Surrogate-model predictions

Task: estimate the estimated r²SCAN+rVV10 result for bcc Li(100)/cubic KCl(100) (remark: this method failed a lab check: work of separation).
Answer: ideal work of separation 0.21 J m-2

Q: What does estimated r²SCAN+rVV10 give for rutile RuO₂(110)/rock-salt KI(110) (remark: this method failed a lab check: work of separation)?
A: The ideal work of separation is 0.59 J m-2.

Task: estimate the estimated r²SCAN+rVV10 result for hexagonal Ti(101̄1)/cubic PbSe(110) (remark: this method failed a lab check: work of separation).
Answer: ideal work of separation 2.35 J m-2

Q: What does estimated r²SCAN+rVV10 give for cubic RuS₂(100)/cubic NaCl(100)?
A: The ideal work of separation is 0.57 J m-2.

Q: What does estimated r²SCAN+rVV10 give for hexagonal TiB₂(101̄2)/hexagonal MnBi(101̄0)?
A: The ideal work of separation is 2.21 J m-2.

Task: estimate the estimated r²SCAN+rVV10 result for β′-TaRu(101)/CsCl-type NdHg(110).
Answer: ideal work of separation 2.88 J m-2

Task: estimate the estimated r²SCAN+rVV10 result for V(110) on RuB2(210) (ruthenium diboride structure) (remark: this method has passed no lab check, and failed one on pairs that react).
Answer: ideal work of separation 5.3 J m-2

Q: What does estimated r²SCAN+rVV10 give for fcc Cu(111)/B₂₇-TiB(001)?
A: The ideal work of separation is 3.56 J m-2.

Q: What does estimated r²SCAN+rVV10 give for tetragonal Sn(100)/tetragonal SrS₂(112) (remark: this method failed a lab check: work of separation)?
A: The ideal work of separation is 0.63 J m-2.

Task: estimate the estimated r²SCAN+rVV10 result for cubic ZnS(110)/zinc-blende AlSb(110).
Answer: ideal work of separation 0.46 J m-2

Q: What does estimated r²SCAN+rVV10 give for P42/mnm RuO2(100) on Fm-3m TiC(100)?
A: The ideal work of separation is 2.4 J m-2.

Q: What does estimated r²SCAN+rVV10 give for WC-type ZrTe(101̄0)/CdSb-type ZnAs(001) (remark: this method failed a lab check: work of separation)?
A: The ideal work of separation is 0.37 J m-2.